Properties predicted by machine learning for real and hypothetical materials (not first-principles results).

Within ML-r²SCAN, amorphous SiO2/HfO2 with a mixed-oxide dipole layer (75% Sn, 25% Mg) (remark: a learned potential made the glass; this method failed a lab check; the HfO2 is largely crystalline) is found to have a V_t shift of -0.10 V.